Crystal; Symmetry; System; Functional; Remark; Result
WS₂ monolayer channel with an a-Ti₀.₉Hf₀.₁O₂ dielectric; -; -; ML-r2SCAN with hybrid band edges; "a learned potential made the glass; this method failed a lab check"; CBO (barrier for electrons) 0.1 eV
TaMnSi₂; Pnma, No. 62; (1 0 0) surface plane; ML-r²SCAN; -; surface formation energy 2.1 J/m²
interface between crystalline Hf₃NbN₄ and a-Al₂O₃, with 4.5 interfacial O atoms per nm²; -; -; ML-r²SCAN; "a learned potential made the glass; this method failed a lab check"; effective work function of the metal on the dielectric 4.5 eV
ZnHfAsP; P1, No. 1; As monovacancy (V_As); ML-DD-RSH-CAM; further charges may be stable; trap level Et − Ev (0/+) 0.8 eV
interface of β-Ga₁.₇₅Al₀.₂₅O₃ with β-Al₀.₂₅In₀.₅Ga₁.₂₅O₃, pseudomorphic on β-Al₀.₇₅Ga₁.₂₅O₃(001); -; -; an ML model of a dielectric-dependent hybrid with spin–orbit coupling; this method failed a lab check; conduction band offset (β-Al₀.₂₅In₀.₅Ga₁.₂₅O₃ relative to β-Al₀.₂₅Ga₁.₇₅O₃) -0.5 eV
MnAlSi; I4mm; Au on Si's site, in the growth that favours it most; ML-r2SCAN with HSE06 band edges; further charges may be stable; formation energy with the Fermi level at midgap 2.8 eV
Sr₁₅LiZn₃Ag₆Pt₄; C2, No. 5; -; ML-GGA-PBEsol; -; electron-phonon resistivity at 300 K 61 micro-ohm cm
Sr₂Mg₄CdIn₄; Pm, No. 6; -; ML-r²SCAN; -; formation enthalpy -0.3 eV per atom
trigonal SnS₂(0001) grown on orthorhombic BaCl₂(001); -; -; ML-r2SCAN+rVV10; this method failed a lab check; separation work 0.2 J/m²
face-centered cubic Pd; -; isolated Ga solute atom; ML-r²SCAN; -; heat of solution with respect to the pure elemental solute -2.0 eV
P-6m2 LiPd(10-11) on R-3c Sr3W2O9(11-23); -; -; ML-r2SCAN+rVV10 with HSE06 band edges; this method failed a lab check; electron Schottky barrier 0.6 eV
Mg₁₅AlTe₈S₈; R3m, No. 160; -; ML-HSEsol; -; formation enthalpy -1.2 eV per atom
tetragonal SrWO₄(001) grown on rock-salt TbAs(100); -; -; ML-r2SCAN+rVV10; this method failed a lab check; separation work 0.8 J/m²
amorphous GeSiSbTe (atomic ratio Ge:Si:Sb:Te = 23:8:53:16); -; -; ML-r2SCAN+rVV10; a learned potential made the glass; Young's modulus E 36 GPa
GdV₃O₉; P2₁/m, No. 11; vanadium self-interstitial, at the defect's most favorable μ limit; ML-r2SCAN with HSE06 band edges; further charges may be stable; formation energy with the Fermi level at midgap 1.1 eV
amorphous Ge21In37Se29Te13; -; -; ML-r2SCAN+rVV10; a learned potential made the glass; Young's modulus E 37 GPa